Estimated by a model fitted to DFT

With ML-r²SCAN+rVV10, we obtain for Pm-3m CoAl(110) on I-42m Cu2CdSiTe4(110) (remark: this method failed a lab check: work of separation) a separation work of 1.36 J m⁻².